Values estimated by a neural network for known or invented materials.

CaLaMo2O6 [Pm] was studied in ML-r2SCAN, where its bulk elastic modulus equals 183 GPa.
Within ML-r2SCAN, triclinic Mg4V12CuSiC4 [P1] is found to have a bulk elastic modulus of 141 GPa.
Within ML-r2SCAN, monoclinic Mg4MnNbN6 [C2] is found to have a bulk elastic modulus of 187 GPa.
orthorhombic LaNd12N3O4 [Imm2] was studied in ML-r²SCAN+rVV10, where its bulk elastic modulus equals 73 GPa.